Estimated by a model fitted to DFT

surrogate HSE gives Ba on Hf's site next to Sr on Hf's site in monoclinic HfO2 in P21/c an association energy for Ba_Hf (q = 0) + Sr_Hf (q = 0) -> (Ba_Hf–Sr_Hf) (q = 0) (positive if bound) of 1.71 eV.